Source of all values: a machine-learned model estimating the named method's output, not calculations or measurements. Some random noise has been added.

Surrogate DFT (r2SCAN) predicts the dopant segregation energy for the W interstitial placed at the a-La0.6Sc0.4O1.5-on-SiGe(001) interface (remark: an idealized interface; a learned potential made the glass) to be -0.3 eV.
For an extra Sc atom between lattice sites at the junction of a-Ta0.7Ga0.3O2.2 and Si(001) (remark: an idealized interface; a learned potential made the glass), the surrogate DFT (r2SCAN) energy of segregation (dopant at the optimal interface site minus dopant in the semiconductor) is -3.8 eV.
Estimated interfacial dopant segregation energy for RhO2 (relaxed from COD 1538934) on Ge(111) with Fe at an interstitial site at the interface (remark: an idealized interface) (surrogate DFT (r2SCAN)): -1.98 eV.
Note that the surrogate DFT (r2SCAN) bulk-to-interface transfer energy (dopant energy at the best interface site minus that in the semiconductor) for an interstitial Cl atom at the a-HfO1.22N0.52/SiGe(001) interface (remark: an idealized interface; a learned potential made the glass) is -0.7 eV.
With surrogate DFT (r2SCAN), the best-site segregation energy (interface minus semiconductor interior) for Nb at an interstitial site at the Ge(110) face beneath a layer of AuCu (relaxed from COD 9004223) (remark: an idealized interface) is about -2.4 eV.
Method: surrogate DFT (r2SCAN); property: interfacial dopant segregation energy; structure: the Li interstitial at the a-TaYO4/Si(001) interface (remark: an idealized interface; a learned potential made the glass); value: -2.2 eV.
The short answer is that the surrogate DFT (r2SCAN) segregation energy (final minus initial energy as the dopant leaves the semiconductor interior for the best interface site) for a single Pd interstitial at the V3Si/Si(110) interface (remark: an idealized interface) is -1.93 eV.
At the surrogate DFT (r2SCAN) level, the interface segregation energy for Al on the Si sublattice placed at the Zr5Ge3 (Mn5Si3 type)-on-SiGe(110) interface (remark: an idealized interface) is about -1.0 eV.
For substitutional Se at the Na (bcc)/Si(001) interface (remark: an idealized interface), the segregation energy (energy change on moving the dopant from inside the semiconductor to its most stable interface site) expected from surrogate DFT (r2SCAN) is about -3.2 eV.
Here the interface segregation energy for Te occupying one Si site at the interface of LaGe on Si(111) (remark: an idealized interface) is given by surrogate DFT (r2SCAN) as -1.4 eV.
Property: minimum segregation energy (interface minus semiconductor interior, at the most favourable site); system: the Cu_i defect sitting between the Cr3Ge film and the Ge(111) surface (remark: an idealized interface); surrogate DFT (r2SCAN) value: -1.4 eV.
Surrogate DFT (r2SCAN) predicts the interface segregation energy (lowest-energy interface site minus semiconductor bulk site) for one Ta atom in an interstitial position at the junction of Sc3Si5 (AlB2 type with ordered vacancies) and Si(001) (remark: an idealized interface) to be -1.9 eV.
For the dopant segregation energy (best interface site relative to the semiconductor interior, negative if the interface is preferred) of an extra N atom between lattice sites at the Zr3Si2 (U3Si2 type)/Ge(111) interface (remark: an idealized interface), surrogate DFT (r2SCAN) yields -3.3 eV.
Going by surrogate DFT (r2SCAN), the solute segregation energy (energy with the dopant at its preferred interface site less that with it in the semiconductor) for an extra Na atom between lattice sites in the interfacial region of Rh (fcc)/Si(111) (remark: an idealized interface) should be about -2.6 eV.
Within surrogate DFT (r2SCAN), the best-site segregation energy for substitutional As where VPt (relaxed from COD 1538690) meets SiGe(110) (remark: an idealized interface) comes to -1.2 eV.
